# Machine-learning estimates (not first-principles results)

## Sr2CaF6 (strontium calcium fluoride) (P3_112)
ML-r2SCAN+rVV10 results
CBM effective mass: 0.56 m_0

## CsKTh2Ag2Se6 (Cmcm)
ML-r2SCAN+rVV10 results
CBM effective mass: 1.12 m_0